compound & symmetry & method & static dielectric constant κ \\
\hline
Sr2LaAsS6 & P21/c & ML-r2SCAN & 19.5 \\
CsSc₃GeF₁₄ & Pmma, no. 51 & ML-r2SCAN & 7.6 \\
Li₄Pb₃Ni₃Nb₂O₁₆ & C2/m, no. 12 & ML-r²SCAN and HSE06 & 18.7 \\
Ca₂HfSnO₆ & R3, no. 146 & ML-r2SCAN & 15.8 \\
LaAlN4 & Fddd & ML-r²SCANh & 16.3 \\
Ca3SiO5 & P4/ncc & ML-r²SCAN0 & 11.2 \\
Zr₄SnTa₂O₁₄ & C2/c, no. 15 & ML-r²SCAN and HSE06 & 46.6 \\
magnesium tungstate (MgWO₄) & I4₁/a, no. 88 & ML-r2SCAN & 16.4 \\
BaCu₂V₂O₈ & I4₁/acd, no. 142 & ML-r²SCAN+U and HSE06 & 11.3 \\
Ca₅Zn₄P₆O₂₄ & I4₁22, no. 98 & ML-HSE06 & 9.8 \\
Ca5CuO6 & C2/m & ML-r²SCAN and HSE06 & 20.3 \\
BaSrH2Br2O2 & P21 & ML-r2SCAN & 9.1 \\
Na4Cr2TiSnO8 & P-1 & ML-r²SCAN+U, with HSE06's ε∞ & 14.5 \\
Cs₂Sr₂NpO₆ & C2/m, no. 12 & ML-r2SCAN & 10.8 \\
Ba₃BiAs & P2₁/c, no. 14 & ML-r2SCAN & 20.9 \\
Sr2OSe & I-42d & ML-r2SCAN & 11.6 \\
InGaTeO₆ & P3̄1c, no. 163 & ML-r2SCAN & 11.4 \\
K3VO4 & Pmn21 & ML-r2SCAN & 6.36 \\
Li-natrolite (Li₂Al₂Si₃O₁₀·2H₂O) & - & ML-r2SCAN & 5.32 \\
Ba3In2WO9 & Immm & ML-r2SCAN & 30.3 \\
AlInGa₄Ag₆Te₁₂ & P1̄, no. 2 & ML-r²SCAN and r²SCAN+rVV10 & 12.0 \\
In₄TaNb₃O₁₆ & Pmm2, no. 25 & ML-r2SCAN & 47.4 \\
Sr₃Hf₂B₆O₁₆ & P1̄, no. 2 & ML-r2SCAN & 9.4 \\